Calculated results with some random noise added

With approximate HSE, we obtain for substitutional Sc on the Hf site paired with substitutional Y on the Hf site in monoclinic hafnium oxide in P21/c (remark: the host may rearrange around Sc_Hf–Y_Hf(+2); the host may rearrange around Sc_Hf(+1); the host may rearrange around Y_Hf(+1)) a binding energy Eb (> 0 is attractive) for Fermi level at the host's own trapped hole's level of 0.68 eV.